At the ML-HSE06 hybrid DFT level, C10La18OS4 [P2_1, monoclinic] shows a predicted VBM–CBM gap of 0.0 eV.